{"formula": "a-Fe0.67Co0.17Hf0.05B0.11", "xc": "ML-r2SCAN", "remark": "a learned potential made the glass", "dens. [g/cc]": 8.31}
{"formula": "amorphous In89Ta11 oxide", "xc": "ML-r2SCAN+rVV10", "remark": "a learned potential made the glass", "dens. [g/cc]": 7.12}
{"formula": "melt-quenched amorphous Cu0.1Ge0.15As0.2Te0.55", "xc": "ML-r2SCAN+rVV10", "remark": "a learned potential made the glass", "dens. [g/cc]": 5.45}
{"formula": "melt-quenched amorphous Ge0.31Sb0.03Te0.36Se0.3", "xc": "ML-r2SCAN+rVV10", "remark": "a learned potential made the glass", "dens. [g/cc]": 4.96}
{"formula": "melt-quenched amorphous SiAlOxNy (Si:Al = 52:48, O:N = 77:23)", "xc": "ML-r2SCAN+rVV10", "remark": "a learned potential made the glass", "dens. [g/cc]": 2.83}
{"formula": "amorphous Fe88B7Ni5", "xc": "ML-r2SCAN", "remark": "a learned potential made the glass", "dens. [g/cc]": 7.59}
{"formula": "a-Co0.63B0.12P0.25", "xc": "ML-r2SCAN", "remark": "a learned potential made the glass", "dens. [g/cc]": 7.42}
{"formula": "melt-quenched amorphous Ba0.23In0.05Se0.72", "xc": "ML-r2SCAN+rVV10", "remark": "a learned potential made the glass", "dens. [g/cc]": 4.95}
{"formula": "melt-quenched amorphous BGaOxNy (B:Ga = 52:48, O:N = 54:46)", "xc": "ML-r2SCAN+rVV10", "remark": "a learned potential made the glass", "dens. [g/cc]": 3.63}
{"formula": "melt-quenched amorphous Ga0.35Te0.65", "xc": "ML-r2SCAN+rVV10", "remark": "a learned potential made the glass", "dens. [g/cc]": 5.37}
{"formula": "melt-quenched amorphous Si0.36Ba0.26Al0.22Ti0.16O1.63", "xc": "ML-r2SCAN+rVV10", "remark": "a learned potential made the glass", "dens. [g/cc]": 3.60}
{"formula": "melt-quenched amorphous BTiLaOxNy (B:Ti:La = 51:28:21, O:N = 80:20)", "xc": "ML-r2SCAN+rVV10", "remark": "a learned potential made the glass", "dens. [g/cc]": 3.97}
{"formula": "amorphous Sb21Ag14Ge17Te48", "xc": "ML-r2SCAN+rVV10", "remark": "a learned potential made the glass", "dens. [g/cc]": 6.18}
{"formula": "melt-quenched amorphous Ge0.09As0.2Te0.21Se0.5", "xc": "ML-r2SCAN+rVV10", "remark": "a learned potential made the glass", "dens. [g/cc]": 4.65}
{"formula": "melt-quenched amorphous ZnSiBOxNy (Zn:Si:B = 45:40:15, O:N = 65:35)", "xc": "ML-r2SCAN+rVV10", "remark": "a learned potential made the glass", "dens. [g/cc]": 3.64}
{"formula": "amorphous Sn68As32 oxide", "xc": "ML-r2SCAN+rVV10", "remark": "a learned potential made the glass", "dens. [g/cc]": 5.76}
{"formula": "melt-quenched amorphous Zn0.65In0.29Si0.06O1.205", "xc": "ML-r2SCAN+rVV10", "remark": "a learned potential made the glass", "dens. [g/cc]": 5.83}
{"formula": "melt-quenched amorphous SiLaZrBOxNy (Si:La:Zr:B = 41:31:16:12, O:N = 67:33)", "xc": "ML-r2SCAN+rVV10", "remark": "a learned potential made the glass", "dens. [g/cc]": 4.53}
{"formula": "amorphous Si80Ca11P9 oxide", "xc": "ML-r2SCAN+rVV10", "remark": "a learned potential made the glass", "dens. [g/cc]": 2.35}
{"formula": "melt-quenched amorphous SiMgOxNy (Si:Mg = 79:21, O:N = 38:62)", "xc": "ML-r2SCAN+rVV10", "remark": "a learned potential made the glass", "dens. [g/cc]": 2.88}
{"formula": "melt-quenched amorphous Zn0.33Ga0.3Hf0.2Sn0.17O1.52", "xc": "ML-r2SCAN+rVV10", "remark": "a learned potential made the glass", "dens. [g/cc]": 6.62}
{"formula": "melt-quenched amorphous Ni0.55B0.22P0.23", "xc": "ML-r2SCAN", "remark": "a learned potential made the glass", "dens. [g/cc]": 6.58}
{"formula": "amorphous Zr38Mg24Si19Ta19 oxide", "xc": "ML-r2SCAN+rVV10", "remark": "a learned potential made the glass", "dens. [g/cc]": 5.11}
{"formula": "a-Ni0.78Zr0.11B0.11", "xc": "ML-r2SCAN", "remark": "a learned potential made the glass", "dens. [g/cc]": 8.46}
{"formula": "amorphous Ti60Ge25Cu8Ta7 oxide", "xc": "ML-r2SCAN+rVV10", "remark": "a learned potential made the glass", "dens. [g/cc]": 4.44}
{"formula": "melt-quenched amorphous Al0.46B0.23Si0.16Zn0.15O1.505", "xc": "ML-r2SCAN+rVV10", "remark": "a learned potential made the glass", "dens. [g/cc]": 3.00}
{"formula": "melt-quenched amorphous Ga0.32Mg0.25B0.22Sn0.21O1.48", "xc": "ML-r2SCAN+rVV10", "remark": "a learned potential made the glass", "dens. [g/cc]": 4.58}
{"formula": "amorphous Ge20Sn10Se70", "xc": "ML-r2SCAN+rVV10", "remark": "a learned potential made the glass", "dens. [g/cc]": 4.39}
{"formula": "a-Ca0.68Zr0.22Fe0.06P0.04", "xc": "ML-r2SCAN", "remark": "a learned potential made the glass", "dens. [g/cc]": 2.37}
{"formula": "melt-quenched amorphous Ti0.8Nb0.2O2.1", "xc": "ML-r2SCAN+rVV10", "remark": "a learned potential made the glass", "dens. [g/cc]": 4.11}
{"formula": "a-Hf0.74Zn0.26", "xc": "ML-r2SCAN", "remark": "a learned potential made the glass", "dens. [g/cc]": 12.77}
{"formula": "melt-quenched amorphous B0.48Si0.31Ge0.21O1.76", "xc": "ML-r2SCAN+rVV10", "remark": "a learned potential made the glass", "dens. [g/cc]": 2.39}